Formula, Space group, Method, Result
BiPt5, C2/m, ML-r²SCAN, formation enthalpy 0.0 eV atom⁻¹
HfAl2O5, Cmcm, ML-r²SCAN, effective mass of electrons 0.8 m0